Surrogate-model predictions

When the Se_Si-O_i pair in 3C-SiC (F-43m) is calculated with estimated HSE06, the binding energy (positive if they attract) (between neutral defects) is 0.42 eV.
We ran ML-estimated HSE06 on Se on N's site next to Zn on Ga's site in wurtzite GaN and found that its Fermi-level-dependent binding energy at mid-gap is 0.83 eV.
We ran surrogate HSE06 on Fe on Hf's site next to Sc on Hf's site in monoclinic HfO2 (remark: shallow levels aren't counted) and found that its location of ε(+2/+1) above the valence band edge is 0.12 eV.
When carbon at an oxygen site next to a beryllium interstitial in α-quartz SiO2 is calculated with surrogate HSE06, the binding energy (attraction positive) for C_O(-1) + Be_i(0) → C_O–Be_i(-1) is 2.58 eV.
When a complex of an extra Cl atom between lattice sites and one Fe atom in an interstitial position at nearest-neighbour separation in diamond cubic Si (Fd-3m) is calculated with surrogate HSE06, the binding energy for Cl_i(0) + Fe_i(0) → Cl_i–Fe_i(0) is 0.7 eV.
We ran surrogate HSE06 on the 1NN complex of the Cr interstitial with a single K atom replacing Al in α-Al2O3 (remark: shallow levels aren't counted) and found that its -1/-2 level below the conduction band minimum is 1.87 eV.